Ca3LaTi2MnWO11 (R3m), Ca/W site exchange, charge: 0 by ML-r²SCAN -> ΔE for site exchange of a nearby atom pair 2.45 eV